Machine-learning estimates for materials that may not exist (not simulated directly):

formula & symmetry & system & theory & result \\
\hline
InIO2F2 & Pca21, No. 29 & - & ML-DFT-r2SCAN & sum of infrared (IR) band intensities 2631 km/mol \\
Mg6BaNiO8 & P4/mmm, No. 123 & at 300 K & ML-r²SCAN+U & frequency below which phonons contribute 50% of κL 83.9 cm⁻¹ \\
Ac2LaPd6Au & P-31m, No. 162 & - & ML-DFT-r2SCAN & T_Debye 182 K \\
SrFe2P2 & I4/mmm & - & ML-DFT-r2SCAN & F_vib(600 K) -122 meV atom⁻¹ \\
Ag2FeGaF7 & P1, No. 1 & - & ML-r²SCAN+U & DOS effective mass m*_DOS (holes) 23.2 mₑ \\
Cu3Ga4 & C2/m, No. 12 & - & ML-DFT-r2SCAN & vl 4.46 km s⁻¹ \\
Rb2SiS3(001) surface & C2/m, No. 12 & from the bulk band edges & ML-r²SCAN+rVV10 & conduction band minimum below the vacuum level 1.63 eV \\
Ba2NiC6O6N6(0001) surface & R-3, No. 148 & from the bulk band edges & ML-DFT-r2SCAN & conduction band minimum below the vacuum level 1.34 eV \\